ML estimates for materials that may not exist (not calculations):

[ML-r²SCAN] ordered Al0.4In0.2Ga0.4As(010) slab [Imm2]: ionization energy = 5.30 eV
[ML-r²SCAN] BiAgSe2(10-2) slab [P2_1/c]: ionization energy = 5.14 eV